Estimates, from a fitted model

compound | ML-estimated total thermal conductivity [W/(m K)]
CaMo0.5S0.5O4: 2.82
RbLuTe2O8 [#15]: 2.71
indium gallium antimonide InGa3Sb4: 8.3
Ca5Cr2S3O20: 3.39
Cs3SbS3: 0.55
Sn0.12SPb0.88: 0.95
K3Li2SnP3: 2.03
potassium silver telluride KAg5Te3: 0.210
Te0.95Se0.05: 1.30
nickel gallium antimonide NiGa2Sb2: 22.3
copper nickel antimonide Cu2NiSb [#123]: 44.8
Sr10MnGe6SeS22: 1.08
holmium ruthenium antimonide Ho6RuSb2 [#189]: 2.99
W6Se8Tl: 1.69
potassium sodium chromium sulfide KNa2Cr5S9: 2.14
hafnium copper silver selenide HfCu0.027Ag0.153Se2 [#164]: 1.26
aluminum gallium nitride Al0.64Ga0.36N [#186]: 33.1
copper cobalt tin sulfide CuCo1.29Sn0.71S4 [#227]: 2.24
Cu3TaS3.81Se0.19: 3.22
terbium lutetium oxide Tb5Lu3O12: 5.2
Zn2SeCl1.2Br0.8O3 [#14]: 1.23
Ca4La3Ta2Fe5O21: 2.62
NaScTi3Te8: 0.63
As0.22P0.78: 10.4
K2Mg5Ga2Te8Se: 0.83
yttrium aluminum nitride Y0.1Al0.9N: 6.5
lithium indium sulfide LiIn5S8 [#227]: 2.38
Tm4Ge3O12: 4.25
yttrium holmium oxide Y1.85Ho0.15O3: 7.5
BaCdTe2: 0.74
Ni3Ge2Te6: 8.0
barium silver tin telluride BaAg2SnTe4: 0.480